These calculated values have been blurred a little, so none is exact

According to approximate HSE06, one H atom in an interstitial position immediately neighbouring the O_i defect in sapphire (Al2O3) (remark: the host may rearrange around H_i–O_i(+3); the host may rearrange around O_i(+2)) has a complex binding energy with E_F at the valence band's top of -0.17 eV.
According to approximate HSE06, a Mg_Hf substitution next to W at a Hf site in monoclinic HfO2 (remark: the host may rearrange around Mg_Hf–W_Hf(+2)) has a complex binding energy for total charge +2 of 0.21 eV.